Estimates, from a fitted model

# ML-estimated bulk modulus B [GPa]; ML-estimated Youngs modulus [GPa]; ML-estimated melting point [kelvin]
Sc3Y2 | 50 70 1600
NaS2RbO7 | 26 35.2 770
Lu2Si17 | 100 148 1200
Al2SeS2 [F-43m] | 41 61 1600
Ga2InSb4Y | 57 64 940
KCeO2 | 76 111 2100
Nb0.8Hf0.2 | 150 85 2300
Co(ClO3)2 | 23 34.4 490
GaCO3F | 65 111 970
Ho1.7Tm0.3Si4N6C | 170 273 2200
Sr2Os2O7 | 150 167 1800
CeAl12Ru4 | 130 194 1700
Nd0.04Fe1.96O3 | 200 211 1700
NdFeAsO0.95F0.05 | 100 121 1800
CoVIrC | 270 259 1700
Sn0.75Pb0.25F2 | 24 25.9 600
CrCoAl | 150 238 1700
Ge0.06Sn0.94Te | 38 57 980
MgSb2 | 35 40.3 830
Mn1.01Te0.1Se0.9 | 48 46.2 1500
InLaNTi | 100 132 1800
Sr0.13Ba1.87CoO2Cu2S2 | 73 97 1500
Br2O5 | 17 28.3 380
Mn3PtO | 130 179 1600
PbLaO2I | 42 55 1500
AsO4V | 59 110 1200
NiP5 [P21/m] | 100 154 1100
NiRuWO6 | 200 197 1600
YHo4P12 | 80 121 1600
Sr3LaGaGe3O12 | 100 106 1800
KAs5 [Pmc21] | 16 25.7 660
Hf2Zr | 100 123 2100